## SrSn2O2(PO4)2 (Fddd, No. 70)
ML-r²SCAN results
hole effective mass along the c axis: 5 m0

## TaNi6In (P4/mmm, No. 123)
ML-r²SCAN results
Fermi-surface rms average of v_F: 4.2 ×10⁵ m/s

## NaCu2VSe4 (Ama2, No. 40)
ML-r2SCAN shifted to the HSE06 gap results
estimated absorption onset energy minus bandgap: 0.20 eV

## Zr9Al3B3N5 (F-43m, No. 216)
ML-r²SCAN results
bare intraband plasma frequency ħω_p: 2.3 eV